These calculated values have been blurred a little, so none is exact

Within approximate HSE06, substitutional Ti on the Hf site complexed with substitutional Zr on the Hf site in polar orthorhombic HfO2 (Pca21) is found to have a binding energy of the complex (Ti_Hf′′ + Zr_Hf^{×} -> (Ti_Hf-Zr_Hf)′′, > 0 is attractive) of 0.17 eV. Within approximate HSE06, Pd on a lattice site in Si is found to have a (0/-) charge transition level above the VBM of 1.27 eV. Within approximate HSE06, substitutional Mg on the Si site complexed with a Si antisite on the C site in 4H-SiC (remark: Mg_Si–Si_C(+4) may not be converged) is found to have a binding energy of the complex (Mg_Si^{•} + Si_C^{•} + 2 h⁺ -> (Mg_Si-Si_C)^{••••}, > 0 is attractive) of 5.13 eV. Substitutional Ge on the Si site complexed with a N vacancy defect in β-Si3N4 was studied in approximate HSE06, where its (-/2-) charge transition level above the VBM equals 4.69 eV. Within approximate HSE06, substitutional N on the O site complexed with an O vacancy defect in HfZrO4 (Pc) (chemically ordered alloy) (remark: a level of N_O–v_O may be missing) is found to have a binding energy of the complex (N_O′ + Vac_O^{•} -> (N_O-Vac_O)^{×}, > 0 is attractive) of -0.13 eV. C migration by the vacancy mechanism in Si2N2O (Cmc21) (orthorhombic, on N's site, paired with a vacancy of N, charge 0) was studied in approximate HSE06, where its migration barrier along [0 0 1] equals 6.11 eV. Within approximate HSE06, substitutional Mg on the Cu site complexed with substitutional Zn on the Cu site in cuprite (Cu2O) (remark: the host may rearrange around Mg_Cu–Zn_Cu(0)) is found to have a binding energy of the complex (neutral pair from neutral constituents, > 0 is attractive) of 1.37 eV. Substitutional Si on the La site complexed with an O vacancy defect in A-type La2O3 was studied in approximate HSE06, where its (-/2-) charge transition level above the VBM equals 4.36 eV. Substitutional O on the P site complexed with a P vacancy defect in InP was studied in approximate HSE06 (remark: the host may rearrange around O_P–v_P(+2); at or just beyond a band edge in HSE06), where its (4+/2+) charge transition level below the CBM equals 1.36 eV. Within approximate HSE06, substitutional F on the O site complexed with substitutional F on the O site in rutile (TiO2) (remark: sensitive to the host's soft mode) is found to have a (2+/0) charge transition level above the VBM of 3.37 eV. Within approximate HSE06, substitutional P on the Te site complexed with a Te vacancy defect in CdTe is found to have a binding energy of the complex (neutral pair from neutral constituents, > 0 is attractive) of 1.29 eV. Within approximate r²SCAN, diffusion of interstitial Mg in C (Fd-3m) (diamond-cubic, 2+ charge state) is found to have a ΔEm for 3D migration of 1.66 eV. Substitutional Ge on the Y site complexed with substitutional N on the O site in cubic Y2O3 was studied in approximate HSE06, where its (3+/+) charge transition level above the VBM equals 1.93 eV. Substitutional La on the Hf site complexed with substitutional Y on the Hf site in HfSiO4 (I41/amd) was studied in approximate HSE06, where its binding energy of the complex (La_Hf^{•} + Y_Hf′ -> (La_Hf-Y_Hf)^{×}, > 0 is attractive) equals -0.15 eV. Substitutional Sb on the Ge site complexed with H at an interstitial site in argutite (GeO2) was studied in approximate HSE06, where its binding energy of the complex (neutral pair from neutral constituents, > 0 is attractive) equals -0.74 eV. Within approximate HSE06, substitutional As on the Si site complexed with substitutional Sb on the Si site in zinc-blende SiGe (chemically ordered alloy) is found to have a binding energy of the complex (As_Si^{•} + Sb_Si^{•} + e⁻ -> (As_Si-Sb_Si)^{•}, > 0 is attractive) of -0.13 eV.